Calculated results with some random noise added

monoclinic HfO2, single Li interstitial adjacent to a single N atom replacing O by approximate HSE06 (remark: some electrons of N_O–Li_i(-2) may be the host's own; some electrons of Li_i(-1) may be the host's own) -> binding energy associated with N_O(-1) + Li_i(-1) → N_O–Li_i(-2) -0.34 eV
4H-SiC, N atom at an interstitial site by approximate HSE06 (remark: N_i can rearrange into a lower defect) -> ε(+2/+1) referenced to the valence band edge 0.34 eV